These calculated values have been blurred a little, so none is exact

{"formula": "monoclinic HfO2", "sg": "P21/c", "case": "Sn on Hf's site next to Sn on Hf's site", "xc": "approximate HSE", "binding energy (positive if they attract) (Sn_Hf(0) + Sn_Hf(+1) → Sn_Hf–Sn_Hf(+1)) [eV]": 0.71}